Estimates, from a fitted model

# ML-estimated energy gap [eV]; ML-estimated rigidity modulus [gigapascals]; ML-estimated enthalpy of formation ΔH_f [eV/atom]; ML-estimated high-frequency dielectric constant
In12TiO20, 3.71 64 -2.01 4.19
Zn0.85Cd0.15Sb2, 0.59 22.4 -0.10 16.1
BiOsS, 0.59 84 -0.17 18.8
SnS0.98Se1.02, 1.57 20.0 -0.47 8.2
Mo(IO)2, 1.33 12.4 -1.17 6.3
Li3PSeO3, 5.15 28.4 -2.27 3.03
GaOI (P2_1/c, no. 14), 3.42 15.7 -1.47 4.01
Cd0.68Mg0.32Se, 2.51 15.4 -0.95 5.3
AgZn2AlSe4, 2.37 23.5 -0.78 5.8
CO0.75Cl0.25N, 3.35 6.1 0.06 3.03
Fe2CuO3.6S0.4, 1.57 36.1 -1.38 5.1
NdBaCoO4, 1.67 60 -2.73 4.85
Zr0.6Ti0.4S2, 1.12 25.7 -1.62 10.5
Li3YFe2O6, 2.01 66 -2.37 4.45
AgScGeS4, 2.09 22.9 -1.01 6.6
Cu2MnGe0.75Si0.25S4, 2.25 28.4 -0.61 6.9